Estimated by a model fitted to DFT

[ML-predicted HSE06 hybrid DFT] cubic gallium(III) phosphide, Al_Ga–C_Ga complex: binding energy (positive if they attract) (Al_Ga(0) + C_Ga(0) → Al_Ga–C_Ga(0)) = 0.08 eV
[surrogate HSE06 hybrid DFT] 4H-SiC (P63mc), B on C's site next to interstitial Cl (remark: shallow levels aren't counted): transition level above valence band (+2/+1) = 0.26 eV
[estimated HSE06 hybrid DFT] α-quartz silicon dioxide (P3₂21, No. 154), Cd_Si–Sn_Si complex (remark: shallow levels aren't counted): transition level above valence band (-1/-2) = 3.06 eV
[surrogate HSE06 hybrid DFT] wurtzite AlN (P63mc), Ga on Al's site next to interstitial Li (remark: shallow levels aren't counted): transition level above valence band (+1/-1) = 5.27 eV
[ML-estimated HSE06 hybrid DFT] rutile GeO2 (P42/mnm), F on O's site next to Mg on Ge's site: binding energy (positive if they attract) (between neutral defects) = 4.11 eV
[surrogate r2SCAN meta-GGA] gallium(III) nitride (P6₃mc, No. 186), oxygen interstitial migration, wurtzite, 2+ charge state: migration barrier = 1.95 eV
[ML-predicted HSE06 hybrid DFT] h-boron nitride (P6₃/mmc, No. 194), Be_B–Fᵢ complex: binding energy (positive if they attract) (Be_B(-1) + F_i(-1) → Be_B–F_i(-2)) = -0.56 eV
[ML-predicted HSE06 hybrid DFT] ZB gallium(III) arsenide, Cu_Ga–Nb_Ga complex (remark: shallow levels aren't counted): transition level below conduction band (+1/0) = 1.24 eV
[ML-estimated r2SCAN meta-GGA] zinc(II) selenide (F-43m, No. 216), lanthanum interstitial migration, zinc-blende, 3+ charge state: migration barrier = 1.33 eV
[estimated HSE06 hybrid DFT] 2H-tungsten(IV) selenide, Ga_Se–La_W complex (remark: shallow levels aren't counted): transition level above valence band (+1/0) = 0.14 eV
[ML-predicted HSE06 hybrid DFT] baddeleyite (zirconium oxide), Fe_Zr–Mnᵢ complex: binding energy (positive if they attract) (Fe_Zr(-2) + Mn_i(-1) → Fe_Zr–Mn_i(-3)) = 0.13 eV
[ML-HSE06 hybrid DFT] zincblende indium(III) phosphide, Mo_In–W_In complex: binding energy (positive if they attract) (between neutral defects) = 0.65 eV
[ML-predicted r2SCAN meta-GGA] TiO2 (I41/amd), Fe migration by the vacancy mechanism, anatase, on Ti's site, paired with a vacancy of Ti, charge -4: migration barrier = 2.12 eV
[estimated r2SCAN meta-GGA] carbon (Fd-3m, No. 227), carbon-vacancy-assisted migration of carbon-site rhenium, diamond-cubic, 1+ charge state: migration barrier = 8.63 eV
[ML-HSE06 hybrid DFT] monoclinic HfO2 (P21/c), Y on Hf's site next to interstitial Li: binding energy (positive if they attract) (Y_Hf(-1) + Li_i(+1) → Y_Hf–Li_i(0)) = 0.32 eV
[ML-HSE06 hybrid DFT] hafnium zirconate (Pc, No. 7), Ge_Zr–Ta_Zr complex, an ordered alloy (remark: shallow levels aren't counted): transition level above valence band (-1/-2) = 4.99 eV
[ML-HSE06 hybrid DFT] stannous oxide (P4/nmm, No. 129), indium interstitial migration, tetragonal, 3+ charge state: migration barrier = 0.81 eV
[surrogate HSE06 hybrid DFT] α-aluminium oxide (R-3c, No. 167), C_Al–Sn_Al complex: binding energy (positive if they attract) (C_Al(-1) + Sn_Al(+1) → C_Al–Sn_Al(0)) = 1.34 eV
[ML-estimated HSE06 hybrid DFT] β-trisilicon tetranitride, Cd_Si–V_Si complex (remark: shallow levels aren't counted): transition level above valence band (-3/-4) = 2.75 eV
[ML-estimated HSE06 hybrid DFT] cassiterite (stannic oxide), In_Sn–Na_Sn complex: binding energy (positive if they attract) (In_Sn(0) + Na_Sn(0) → In_Sn–Na_Sn(0)) = 1.17 eV
[ML-predicted HSE06 hybrid DFT] germanium-I, Sb_Ge–Clᵢ complex (remark: shallow levels aren't counted): transition level above valence band (+1/0) = 0.41 eV
[surrogate HSE06 hybrid DFT] periclase (magnesia), Li_Mg–N_O complex: binding energy (positive if they attract) (Li_Mg(0) + N_O(+4) → Li_Mg–N_O(+4)) = 2.52 eV
[estimated r2SCAN meta-GGA] zirconium mononitride (Fm-3m, No. 225), zirconium-vacancy-assisted migration of zirconium-site tin, rock-salt: migration barrier = 3.54 eV
[ML-HSE06 hybrid DFT] hexagonal lanthanum(III) oxide (P-3m1, No. 164), pair made of lanthanum-site germanium and a vanadium interstitial: binding energy (positive if they attract) (between neutral defects) = 2.8 eV